Machine-learning estimates, not calculations

| formula | functional | remark | work of separation [J/m²] |
|---|---|---|---|
| CoSi2(111)/Fe(110) interface | ML-estimated r2SCAN+rVV10 | this method has passed no lab check, and failed one on pairs that react | 3.84 |
| AgGaSe2(103) (I-42d) with an Au(100) (Fm-3m) overlayer | ML-estimated r2SCAN+rVV10 | this method failed a lab check: work of separation | 1.22 |
| CuInS2(110) (I-42d) with a Sr2TiO4(001) (I4/mmm) overlayer | ML-estimated r2SCAN+rVV10 | - | 0.9 |
| TiB2(0001) (P6/mmm) with an Al(100) (Fm-3m) overlayer | ML-estimated r2SCAN+rVV10 | - | 4.4 |
| Y2BiO2(103) (I4/mmm) with an YB2(10-10) (P6/mmm) overlayer | ML-estimated r2SCAN+rVV10 | - | 2.48 |
| CuAu(101) on MgB-ended MgB2(10−14) (aluminium diboride structure) | ML-estimated r2SCAN+rVV10 | this method has passed no lab check, and failed one on pairs that react | 2.43 |
| ZnTe(110) (F-43m) with a SrNb4O6(001) (P4/mmm) overlayer | ML-estimated r2SCAN+rVV10 | this method failed a lab check: work of separation | 0.7 |
| CrN(100) (Fm-3m) with a PbTe(100) (Fm-3m) overlayer | ML-estimated r2SCAN+rVV10 | - | 0.75 |
| P6/mmm LaCu2(10-11) on Pm-3m SrHg(110) | ML-estimated r2SCAN+rVV10 | - | 1.52 |
| Po(100) (Pm-3m) with an In(101) (I4/mmm) overlayer | ML-estimated r2SCAN+rVV10 | - | 0.75 |
| Zr(0001) (P63/mmc) with a V6C5(0001) (P3112) overlayer | ML-estimated r2SCAN+rVV10 | - | 5.25 |
| HfSi2(101)/Au(001) interface | ML-estimated r2SCAN+rVV10 | this method has passed no lab check, and failed one on pairs that react | 2.59 |
| SnSe2(0001) (P-3m1) with a PtSe2(0001) (P-3m1) overlayer | ML-estimated r2SCAN+rVV10 | this method failed a lab check: work of separation | 0.37 |
| HfSi(001) (Pnma) with a Ni2Ge(001) (Pnma) overlayer | ML-estimated r2SCAN+rVV10 | - | 3.79 |
| Pd3Te2(010) (Cmcm) with a NbGa3(001) (I4/mmm) overlayer | ML-estimated r2SCAN+rVV10 | - | 2.07 |
| SrCaSi(101) (Pnma) with an AlN(10-10) (P63mc) overlayer | ML-estimated r2SCAN+rVV10 | - | 2.01 |
| ZnSe2(100) (Pa-3) with a MgSe2(100) (Pa-3) overlayer | ML-estimated r2SCAN+rVV10 | - | 0.66 |
| Fm-3m Rb2Se(111) on P3121 GaPO4(10-12) | ML-estimated r2SCAN+rVV10 | - | 0.67 |
| WS2(0001) (P63/mmc) with a LaRu2(111) (Fd-3m) overlayer | ML-estimated r2SCAN+rVV10 | this method failed a lab check: work of separation | 1.25 |
| LaSeF(10-10) (P63/mmc) with a CoAl(110) (Pm-3m) overlayer | ML-estimated r2SCAN+rVV10 | this method failed a lab check: work of separation | 0.51 |
| Li2PdO2(001) (Immm) with a BeSiN2(100) (Pna21) overlayer | ML-estimated r2SCAN+rVV10 | - | 1.57 |
| Gd2BiO2(001) (I4/mmm) with a Ta5Ge3(110) (I4/mcm) overlayer | ML-estimated r2SCAN+rVV10 | - | 2.94 |
| P21/m Bi2In4S9(100) on Fd-3m Ge(100) | ML-estimated r2SCAN+rVV10 | - | 0.66 |
| WSi2(101) (I4/mmm) with a CuAl2(110) (I4/mcm) overlayer | ML-estimated r2SCAN+rVV10 | - | 2.93 |
| YAlO3(100) (Pnma) with a Ti3Se4(10-10) (P63/m) overlayer | ML-estimated r2SCAN+rVV10 | this method failed a lab check: work of separation | 1.49 |
| Ni(111) on HfGeO4(001) (scheelite structure) | ML-estimated r2SCAN+rVV10 | this method failed a lab check: a work of adhesion's change between two substrates | 1.31 |
| MnF2(100) (P42/mnm) with a NaBr(110) (Fm-3m) overlayer | ML-estimated r2SCAN+rVV10 | - | 0.38 |
| CuGaS2(110) (I-42d) with a MnS(100) (Fm-3m) overlayer | ML-estimated r2SCAN+rVV10 | - | 0.7 |
| Ti(0001) on NiSi2(111) (fluorite structure) | ML-estimated r2SCAN+rVV10 | this method has passed no lab check, and failed one on pairs that react | 3.97 |
| P42/mnm RuO2(100) on Ama2 Sr2GeSe4(100) | ML-estimated r2SCAN+rVV10 | this method failed a lab check: work of separation | 0.61 |
| Zn2SnO4(010) (Imma) [spinel (110)] with a LaYO3(001) (Pnma) overlayer | ML-estimated r2SCAN+rVV10 | - | 2.27 |
| GaP(111)B (F-43m) with a ZnS(111)B (F-43m) overlayer | ML-estimated r2SCAN+rVV10 | - | 1.26 |